Learned estimates of DFT results for known or invented materials (not first-principles results)

## Sr₄Fe₃MoO₁₂ (No. 36), at 300 kelvin
ML-r2SCAN+U results
lattice thermal conductivity at a grain size of 100 nm: 1.89 W/m-K

## Mg₂Pt₃Sb₂ (No. 160)
ML-r²SCAN results
estimated band gap with SOC: 0.00 eV

## CoCuSn4 (I4/mcm)
ML-r²SCAN results
dip reflectivity R_dip: 60.1 %

## SnReS₄F (No. 31)
ML-r2SCAN shifted to the HSE06 gap results
n(589 nm): 3.22

## K₃SmP₂S₈ (No. 4)
ML-r2SCAN+rVV10 and r2SCAN results
absolute infrared intensity of the most intense band: 664 km/mol

## F-43m CdS(110) with a P-4m2 InGaSb₂(001) [zincblende (100)] overlayer
ML-r2SCAN+rVV10 with HSE06 band edges results
conduction band offset of InGaSb₂ with respect to CdS: -0.08 eV

## Sc2Pd2Ga3 (Cmcm)
ML-r²SCAN results
smallest intraband plasma frequency: 2.69 eV

## ScTa5O14 (P-1)
ML-r2SCAN + SOC results
valence-band spin splitting Δv: 0.00 meV